Machine-learning estimates, not calculations

| formula | symmetry | system | method | remark | result |
|---|---|---|---|---|---|
| zinc-blende SiGe | - | Ni<sub>i</sub>–Ca<sub>Ge</sub>, ordered alloy | estimated HSE | shallow levels aren't counted | E(+/0) - E<sub>VBM</sub> 0.14 eV |
| 4H-SiC | P63mc | In on C's site next to interstitial F | ML-predicted HSE | shallow levels aren't counted | E(0/-) - E<sub>VBM</sub> 1.65 eV |
| α-Al2O3 | R-3c | Ca on Al's site next to Fe on Al's site | ML-predicted HSE | shallow levels aren't counted | E(-/2-) - E<sub>VBM</sub> 4.8 eV |
| tetragonal rutile SnO<sub>2</sub> | - | F<sub>O</sub>–Ag<sub>Sn</sub> | ML-HSE | shallow levels aren't counted | E(0/-) - E<sub>VBM</sub> 1.08 eV |
| 2H-MoS<sub>2</sub> | #194 | Ti<sub>Mo</sub>–Cu<sub>Mo</sub> | ML-estimated HSE | shallow levels aren't counted | E(0/-) - E<sub>VBM</sub> 0.01 eV |
| zinc-blende AlAs | #216 | Sc<sub>Al</sub>–Fe<sub>Al</sub> | ML-HSE | shallow levels aren't counted | E(+/0) - E<sub>VBM</sub> 0.06 eV |
| tetragonal GeO<sub>2</sub> | - | O<sub>i</sub>–Sr<sub>Ge</sub> | ML-estimated HSE | shallow levels aren't counted | E(0/-) - E<sub>VBM</sub> 1.37 eV |
| rutile TiO2 | P42/mnm | Hf on Ti's site next to interstitial C | estimated HSE | shallow levels aren't counted | E(2+/+) - E<sub>VBM</sub> 2.31 eV |